Estimates, from a fitted model

Cs2PtC4N4 -> ML-estimated volume per atom V₀: 22.8 Å³ per atom